CaLa4CuSnSb2P3 [Cmcm]; ML-r2SCAN+rVV10; estimated band gap 0.00 eV
amorphous Si70Ba25B5 oxide; ML-r2SCAN with HSE06's shift (remark: a learned potential made the glass; this method failed a lab check); estimated Tauc gap 6.33 eV
Tm7Cr7GaB15O45 (0001) [P-3m1]; ML-DFT-r2SCAN (remark: 4f levels left out); ionization energy 5.28 eV
MoAlPt (001) [C2]; ML-DFT-r2SCAN; surface energy 2.08 J/m²
Ga13As10Se77 glass (at.%); ML-r2SCAN+D3 (remark: a learned potential made the glass); formation energy -0.14 eV/atom
C74H6Si20 glass (mass density 3.136 g cm⁻³); ML-r2SCAN+rVV10 (remark: a learned potential made the glass); Young's modulus 434 GPa
tungsten mononitride deposited on zinc oxide (0001); ML-r2SCAN with HSE06 band edges (remark: this method failed a lab check); electron barrier -0.57 eV
calcium thiogallate [Fddd]; ML-r2SCAN+rVV10 (remark: without LO-TO splitting); highest zone-center phonon 414 cm⁻¹
ZnSe0.875Te0.125/AlAs0.5625Sb0.4375 heterojunction, coherently strained to (110)-oriented In0.3125Ga0.6875As; ML-HSE06 + spin-orbit coupling (remark: this method failed a lab check); electron barrier from the first layer into the second 0.27 eV
β-Al0.5In0.25Ga1.25O3/β-Al1.5Ga0.5O3 heterojunction, coherently strained to (010)-oriented β-Al0.75In0.25GaO3; an ML model of a dielectric-dependent hybrid + spin-orbit coupling (remark: this method failed a lab check); hole barrier from the first layer into the second 0.25 eV
Y2MoC3 (131) [C2/m]; ML-DFT-r2SCAN; surface energy 1.07 J/m²
Pt3Si2 (301) [P4/mbm]; ML-DFT-r2SCAN; work function 5.06 eV
Rh2Si deposited on AlGaSb2 (110); ML-DFT-r2SCAN; interface energy 0.48 J/m²
CdTl2Se4 homobilayer; ML-r2SCAN+rVV10 (remark: this method failed a lab check); work of separation 0.319 J/m²
Si0.84Ca0.16O1.45N0.26 glass; ML-r2SCAN+rVV10 (remark: a learned potential made the glass); formation energy -2.70 eV/atom
CaInSi4Zn2 [R-3m]; ML-DFT-r2SCAN; plasma frequency 4.25 eV
CrMoF6 [I4/mmm], (001) surface; ML-DFT-r2SCAN; ionization energy 5.68 eV
Na2SrI4 [Cccm]; ML-DFT-r2SCAN; shear modulus 7.7 GPa
InSbO4 [P21/c], S on Sb's site; ML-DD-RSH-CAM (remark: further charges may be stable); transition level above valence band (+1/0) 3.19 eV
MnRh3 (111) [Pm-3m]; ML-DFT-r2SCAN; adsorption energy of F by r2SCAN -0.42 eV
rhombohedral Ba3Nb2O8 (0001) with a hexagonal gallium(II) sulfide (0001) overlayer; ML-r2SCAN+rVV10 with HSE06 band edges; valence offset (film less substrate) -0.31 eV
TlCoS4 [P2/m]; ML-DFT-HSE06; estimated band gap 0.51 eV
MgCd3O4 [P-43m], N on O's site, in the growth that favours it most; ML-r2SCAN with HSE06 band edges (remark: further charges may be stable); formation energy with Fermi level in mid gap 3.34 eV
Na3BP2 [P21/c], Mg replacing Na (Mg_Na); ML-r2SCAN with HSE06 band edges (remark: further charges may be stable); transition level above valence band (+1/0) 2.06 eV